Output of a DFT surrogate for materials that may not exist

- Rh2O3F (Pmn21, #31): ML-r2SCAN+U electronic DOS at the Fermi energy 0.315 per eV per atom
- Al2BaO2 (I4/mmm, #139): ML-r2SCAN meta-GGA imaginary dielectric function ε2(633 nm) 6.0
- KCuO2 (Cmcm): ML-r2SCAN meta-GGA lattice vibrational free energy at 1000 K -270 meV/atom
- VZr3As4 (I4/mmm): ML-r2SCAN meta-GGA theoretical density 6.77 g/cm^3
- CsNd2LiS4 (Cmcm, #63): ML-HSE06 hybrid DFT (remark: 4f moments left out) net spin moment 0.000 μ_B/atom
- C18H18SGe (P21, #4): ML-r2SCAN+rVV10 shifted to the HSE06 gap refractive index n (λ = 589 nm) 1.92
- Cu2ZnSnTe2Se2 (P-1, #2): ML-r2SCAN+rVV10 shifted to the HSE06 gap long-wavelength Δn 0.32
- Y2AlFe2CoSi4 (P1, #1): ML-r2SCAN meta-GGA shear wave velocity 4.04 km s⁻¹